* KU$_{2}$P$_{3}$O$_{14}$ (space group No. 216): ML-r2SCAN high-frequency dielectric constant 2.78